Estimated by a model fitted to DFT

| formula | symmetry | case | functional | migration barrier [eV] |
|---|---|---|---|---|
| TiSi2 | Fddd | As migration by the vacancy mechanism, C54, on Ti's site, paired with a vacancy of Ti | ML-DFT (r2SCAN) | 3.77 |